Neural-network predictions (not calculations)

## TiRu<sub>2</sub>Be (111) in Fm-3m, no. 225
an ML model of the study of adsorption in HSE06+D4 (starting from r2SCAN's structures) results
adsorption energy E<sub>ads</sub> of OH calculated using HSE06 with the D4 dispersion correction: -1.4 eV

## Mg2CrGa in Fm-3m, (110) surface
ML-GGA-PBEsol results
work function φ: 3.9 eV